Estimates from a network trained on simulations for real and hypothetical materials

With ML-r²SCAN+rVV10, we obtain for a film of Pnnm RuSb<sub>2</sub> (101) on Fddd RuGa<sub>2</sub> (010) (remark: this method failed a lab check) a W<sub>sep</sub> of 2.67 J m⁻².